ML estimates for possibly hypothetical materials (not simulated directly):

According to ML-r2SCAN, HfCuSi (Pnma) has an elastic stiffness C33 of 288 GPa.
According to ML-r2SCAN+U, MgFeRhO6 (P-31c, trigonal) has an elastic stiffness C33 of 194 GPa.
According to ML-r2SCAN, Ca2ZnThSe5 (Cmc21, orthorhombic) has an elastic stiffness C33 of 59 GPa.
At the ML-r2SCAN level, Ca2YAl24As12 (P-1, triclinic) shows an elastic stiffness C33 of 116 GPa.
According to ML-r2SCAN, Hf2(VO4)2(SO4) (Cc) has an elastic stiffness C33 of 96 GPa.
At the ML-r2SCAN+rVV10 level, ScInSeS2 (P21/m, monoclinic) shows an elastic stiffness C33 of 57 GPa.
According to ML-r2SCAN, Pb6SeS3O2 (P-1, triclinic) has an elastic stiffness C33 of 55 GPa.
According to ML-r2SCAN, CaMg2(AsO4)2 (P-1, triclinic) has an elastic stiffness C33 of 139 GPa.
According to ML-r2SCAN+rVV10, Sr4SnS5 (I4, tetragonal) has an elastic stiffness C33 of 115 GPa.
At the ML-r2SCAN level, KNb2Si2N (P4/mmm, tetragonal) shows an elastic stiffness C33 of 113 GPa.
At the ML-r2SCAN+rVV10 level, Ge3H5ClN2O (P21/c) shows an elastic stiffness C33 of 27 GPa.
According to ML-r2SCAN, Hf5TiV6Sn4Ru5 (P4mm) has an elastic stiffness C33 of 242 GPa.